Within ML-r2SCAN, Ir3GaSb (space group Cmcm) is found to have a minimum Drude plasma frequency over polarization directions of 2.53 eV.
Pd₃MoZn₂Mg₁₂ (space group No. 71) was studied in ML-r2SCAN, where its minimum Drude plasma frequency over polarization directions equals 3.20 eV.
Within ML-r2SCAN, Co₁₈Fe₃Sc₉Si₄B₃ (space group No. 6) is found to have a minimum Drude plasma frequency over polarization directions of 1.15 eV.
Pt2SbTa2 (space group P1) was studied in ML-r2SCAN+rVV10, where its minimum Drude plasma frequency over polarization directions equals 1.85 eV.